Surrogate-model predictions for known or invented materials:

[ML-DFT-r2SCAN] hexagonal CsHg(NO3)Cl2 (P6_3/mmc, No. 194): density of states effective mass for electrons = 1.09 m_e
[ML-DFT-r2SCAN] hexagonal TaSbO4 (P-6, No. 174): density of states effective mass for electrons = 3.0 m_e